Properties predicted by machine learning for real and hypothetical materials (not calculations)

| compound | space group | theory | hole density-of-states effective mass [m_e] |
|---|---|---|---|
| tetragonal Ba13Sn8Si6As22 | I-42m | ML-r²SCAN+rVV10 | 3.8 |
| AgPd(ScF4)2 | C2/m | ML-r2SCAN meta-GGA | 14 |
| trigonal RbGaSnBr6 | P312 | ML-r²SCAN+rVV10 | 14 |
| GdInH2Se2 | Fm-3m | ML-r2SCAN meta-GGA | 1.1 |
| triclinic NiMn2SnO6 | P1 | ML-r²SCAN+U | 2.4 |
| Ra2Ba2O(O2)3 | P4/nmm | ML-r²SCAN+rVV10 | 6 |
| rhombohedral NiZrO3 | R-3 | ML-r²SCAN+U+rVV10 | 14 |
| monoclinic VFeOsO6 | P21/m | ML-r²SCAN+U | 6 |
| monoclinic SrRhF7 | P21/c | ML-r2SCAN meta-GGA | 18 |
| Sn2Fe3F10 | P21/c | ML-r²SCAN+U | 24 |
| Bi2SnS4 | R-3m | ML-r²SCAN+rVV10 | 1.3 |
| orthorhombic Fr2DyYSe4 | Pmc21 | ML-r²SCAN+rVV10 | 1.4 |
| triclinic Al8H18N2O | P-1 | ML-r²SCAN+rVV10 | 4 |
| cubic Mg3BeTe4 | P-43m | ML-r²SCAN+rVV10 | 3.0 |
| monoclinic Mo2O6·H2O | Cm | ML-r2SCAN meta-GGA | 6 |
| CsTb2Ag3Se5 | Cmcm | ML-r²SCAN+rVV10 | 0.8 |